Approximate values from a learned model for materials that may not exist

orthorhombic lithium magnesium technetium nitride LiMg$_2$TcN$_4$ in Pmn2$_1$, #31 / ML-r2SCAN shifted to the HSE06 gap / refractive index n$_c$ at 589 nm 2.61
tetragonal Ba$_2$Pd$_3$PtGa$_4$ intermetallic in P$\bar{4}$m2, #115 / ML-r²SCAN / σ$_{abs}$/V for a small spherical nanoparticle in water at λ = 700–1350 nm 4.73 μm²/μm³
LaPd9Bi2 in P4/mmm / ML-r²SCAN / interband part of Im ε(ω) at a photon energy of 0.75 eV 43.2
double perovskite Sr$_2$ErMoO$_6$, temperature: 300 K / ML-r²SCAN / κ$_{lat}$ 3.12 W/m·K
trigonal barium calcium copper germanide BaCaCu$_2$Ge$_2$ in P$\bar{3}$m1, #164 / ML-r²SCAN / elastic stiffness constant C$_{12}$ 50 GPa
Bi(0001) on CaO(001) (rock salt structure) / ML-r2SCAN+rVV10 (remark: this method failed a lab check) / contact angle θ 83 degrees
orthorhombic Y$_3$IrMg intermetallic in Fmmm, #69 / ML-r²SCAN / CIELAB lightness L* 78.4
BaMg$_2$Sb$_2$ (0001) [P$\bar{3}$m1]/zinc chromite (100) [Fd$\bar{3}$m] heterojunction / ML-r2SCAN+rVV10 with HSE06 band edges / conduction band offset of BaMg$_2$Sb$_2$ with respect to ZnCr$_2$O$_4$ -0.92 eV
Rh14SnTe in P4/mmm / ML-r²SCAN / unscreened plasma energy of the conduction electrons 4.51 eV
monoclinic BaNiGe$_2$Pb$_4$O$_{12}$ in C2, #5 / ML-r2SCAN+U / magnetic moment per atom 0.001 μ_B/atom
ZrCo2SiC in Cmcm / ML-r²SCAN / T$_D$ 576 K
tetragonal VNiOs$_2$ intermetallic in P4/mmm, #123 / ML-r²SCAN / luminous transmittance of a 10 nm thick film 7.60 %
Ba$_5$Nb$_4$O$_{15}$ (0001) [P$\bar{3}$m1]/molybdenum dioxide (101) [P4$_2$/mnm] stack, coincidence cell 2 / ML-r2SCAN+rVV10 / d$_{min}$ (film–substrate) 2.14 Å
orthorhombic lanthanum yttrium fluoride LaY$_3$F$_{12}$ in Pnma, #62, (011) surface plane / ML-r²SCAN / predicted E$_g$(surface) 6.37 eV
Sr7Ca7Sc14Bi3Ir in Pmm2 / ML-r²SCAN / σ$_{abs}$/V for a small spherical nanoparticle in water at λ = 700–1350 nm 7.28 μm²/μm³
CoSrS3 in R3c / ML-r2SCAN+rVV10 / magnitude of the spin polarization at the Fermi level 91.4 %
orthorhombic calcium cadmium hafnium oxide CaCdHfO$_4$ in Imma, #74, temperature: 300 K / ML-r²SCAN / C$_V$ per unit volume 2.30 MJ/(m³ K)
monoclinic CsLuGeSe$_3$ in P2$_1$/m, #11 / ML-r2SCAN+rVV10 shifted to the HSE06 gap / optical anisotropy Δn (589 nm) 1.11
rhombohedral strontium aluminum germanide SrAl$_6$Ge in R$\bar{3}$m, #166 / ML-r²SCAN / reflectivity (450 nm) 75.0 %
indium arsenide/ZnS$_{0.3125}$Se$_{0.125}$Te$_{0.5625}$ heterojunction on a (110) InAs substrate / ML-HSE06+SOC / predicted energy gap of InAs 0.300 eV
triclinic FeNCl$_2$ in P$\bar{1}$, #2 / ML-HSE06+D3 / volume per atom 22.3 Å^3/atom
rhombohedral rubidium vanadium oxide RbV$_2$O$_4$ in R$\bar{3}$m, #166 / ML-r2SCAN+U / luminous transmittance of a 10 nm thick film 97 %
calcium (100) [Fm$\bar{3}$m]/copper gallium oxide (01$\bar{1}$2) [R$\bar{3}$m] stack / ML-r2SCAN+rVV10 / interface dipole barrier -0.90 eV
orthorhombic lanthanum rhodium gold silicide LaRhAuSi in Cmcm, #63 / ML-r²SCAN / cohesive energy per atom with spin-orbit coupling (SOC) 5.32 eV atom⁻¹